Compound	Space group	System	Functional	Frequency below which phonons contribute 90% of κ_L [1/cm]
Cs4As4IO15	Fdd2	at a temperature of 300 K	ML-DFT (r2SCAN)	193
K5Mo4SbO16	C2/c	at 300 K	ML-DFT (r2SCAN)	230
SrCa3Gd2Nb2O12	C2/c	at a temperature of 300 K	ML-DFT (r2SCAN)	240
AgAl3(NO3)4	C2	at a temperature of 300 K	ML-DFT (r2SCAN)	299
apatite calcium fluoride phosphate	-	at a temperature of 300 K	ML-DFT (r2SCAN)	243
La2MnHfS6	P2_1/c	at a temperature of 300 K	ML-DFT (r2SCAN)	124
CrMo2Se4S2	Pc	at 300 K	ML-r2SCAN+rVV10	140
NaLi2CuF6	R3	at a temperature of 300 K	ML-DFT (r2SCAN)	149
Ba3Rh(CN)3	P6_3/m	at a temperature of 300 K	ML-DFT (r2SCAN)	91
Cs2ZnGeBi2Te4S3	C2	at a temperature of 300 K	ML-DFT (r2SCAN)	70.1
Sr4CoVO8	Cmmm	at 300 K	ML-r2SCAN+U	264
AlPuNbO6	C2/c	at a temperature of 300 K	ML-r2SCAN+U	201